Output of a DFT surrogate for known or invented materials (not calculations)

Task: estimate the ML-r²SCAN result for La5Mg4Ag (P4/mmm, No. 123).
Answer: elastic constant C44 33.2 GPa

Q: What does ML-r²SCAN give for SrCPH6I3 (Pm, No. 6)?
A: The heat of formation with spin-orbit effects included is -0.62 eV atom⁻¹.

Q: What does ML-HSE06 give for PdSi64 (R-3m, No. 166)?
A: The estimated electronic band gap Eg with SOC included is 0.75 eV.

Q: What does ML-HSE06 give for Te2CoMnSi2O10 (P-1, No. 2)?
A: The lowest energy among non-FM spin configurations, referenced to FM is -5 meV per magnetic atom.